These calculated values have been blurred a little, so none is exact.

Approximate r²SCAN+rVV10 with HSE06 band edges puts the Ec(WS2) - Ec(ZnPS3) for WS2 on ZnPS3 at about -0.70 eV.
Property: (0/1-) acceptor level below the conduction band; system: hydrogen in an interstitial position in carbon (#227); approximate HSE06 hybrid DFT value: 1.65 eV.
The short answer is that the approximate r2SCAN meta-GGA dopant energy in bulk Ge relative to bulk Si0.25Ge0.75 for interstitial copper at the interface of germanium grown on (001)-oriented Si0.25Ge0.75 (1.59×10¹⁴ per cm²) (remark: another sort of site lies lower; the alloy is an ordered stand-in) is about 0.3 eV.
In this work, the metastable (4+/3+) transition level above the valence band for C on O's site next to Mg on Al's site in alpha-Al2O3 (R-3c) (remark: the host may rearrange around C_O–Mg_Al(+3)) at the approximate HSE06 hybrid DFT level is 1.15 eV.
Note on Be in place of Ge or Si at the interface of Si0.75Ge0.25 on Si(001) (0.84×10¹⁴ per cm²) (remark: the alloy is an ordered stand-in): energy to transfer the dopant from the Si0.75Ge0.25 interior to the interface with approximate r2SCAN meta-GGA is about 0.06 eV.
